Surrogate-model predictions

I4/mmm HfH2(112) on P4/mmm CuAu(101)
functional: surrogate r²SCAN+rVV10
ideal work of separation (W_sep): 2.51 J/m^2

cubic TmIn3(100)/cubic NaBr(110)
functional: surrogate r²SCAN+rVV10
remark: this method failed a lab check: work of separation
ideal work of separation (W_sep): 0.52 J/m^2

P63mc Ru7B3(10-10) on I4/mmm Li2CN2(101)
functional: surrogate r²SCAN+rVV10
remark: this method failed a lab check: work of separation
ideal work of separation (W_sep): 1.2 J/m^2

P63/mcm Sc5Si3(0001) on F-43m GaAs(111)A
functional: surrogate r²SCAN+rVV10
remark: this method failed a lab check: work of separation
ideal work of separation (W_sep): 2.51 J/m^2

cubic FeNi3(100)/orthorhombic SrSnO3(010)
functional: surrogate r²SCAN+rVV10
remark: this method failed a lab check: work of separation
ideal work of separation (W_sep): 2.59 J/m^2

Pmn21 Cu3PSe4(010) on P-3m1 SrMg2As2(0001)
functional: surrogate r²SCAN+rVV10
ideal work of separation (W_sep): 0.63 J/m^2

W(100) (Im-3m)/cubic BaSe(100)
functional: surrogate r²SCAN+rVV10
remark: this method failed a lab check: work of separation
ideal work of separation (W_sep): 1.34 J/m^2

tetragonal TaMoN(001)/tetragonal ZnGa2Te4(100)
functional: surrogate r²SCAN+rVV10
remark: this method failed a lab check: work of separation
ideal work of separation (W_sep): 0.69 J/m^2

tetragonal CrO2(100)/orthorhombic Cu2GeTe3(010)
functional: surrogate r²SCAN+rVV10
ideal work of separation (W_sep): 0.85 J/m^2

cubic Pt(111)/orthorhombic BaBr2(101)
functional: surrogate r²SCAN+rVV10
remark: this method failed a lab check: work of separation
ideal work of separation (W_sep): 0.64 J/m^2

tetragonal HfH2(112)/cubic ZrIr3(110)
functional: surrogate r²SCAN+rVV10
ideal work of separation (W_sep): 4.16 J/m^2

rhombohedral LiPb(01-12)/tetragonal BaHCl(001)
functional: surrogate r²SCAN+rVV10
remark: this method failed a lab check: work of separation
ideal work of separation (W_sep): 0.3 J/m^2

orthorhombic LaBO3(101)/tetragonal CuBS2(101)
functional: surrogate r²SCAN+rVV10
ideal work of separation (W_sep): 0.95 J/m^2

cubic ZrC(100)/tetragonal MoO2(001)
functional: surrogate r²SCAN+rVV10
ideal work of separation (W_sep): 2.68 J/m^2

P63/mmc ScTe(10-13) on Pm-3m RuAl(111)
functional: surrogate r²SCAN+rVV10
ideal work of separation (W_sep): 3.81 J/m^2

trigonal PtSe2(0001)/hexagonal Sr3GaN3(0001)
functional: surrogate r²SCAN+rVV10
remark: this method failed a lab check: work of separation
ideal work of separation (W_sep): 0.66 J/m^2

hexagonal Mg(0001)/cubic YPt3(110)
functional: surrogate r²SCAN+rVV10
ideal work of separation (W_sep): 3.74 J/m^2

orthorhombic MoGe2(101)/tetragonal NbP(001)
functional: surrogate r²SCAN+rVV10
ideal work of separation (W_sep): 3.85 J/m^2

hexagonal Re(0001)/trigonal GaAsO4(0001)
functional: surrogate r²SCAN+rVV10
remark: this method failed a lab check: work of separation
ideal work of separation (W_sep): 1.99 J/m^2

I-42m V3S(100) on P6/mmm ZrB2(10-11)
functional: surrogate r²SCAN+rVV10
ideal work of separation (W_sep): 3.55 J/m^2

Pnma FeB(110) on Cmcm BaZnOS(010)
functional: surrogate r²SCAN+rVV10
remark: this method failed a lab check: work of separation
ideal work of separation (W_sep): 0.86 J/m^2

monoclinic Pt3Si(10-1)/cubic Cu3TaS4(110)
functional: surrogate r²SCAN+rVV10
remark: this method failed a lab check: work of separation
ideal work of separation (W_sep): 1.25 J/m^2

cubic GaAs(111)A/tetragonal LaOF(101)
functional: surrogate r²SCAN+rVV10
ideal work of separation (W_sep): 1.13 J/m^2

cubic Ac(111)/tetragonal ScVO4(101)
functional: surrogate r²SCAN+rVV10
remark: this method failed a lab check: work of separation
ideal work of separation (W_sep): 1.9 J/m^2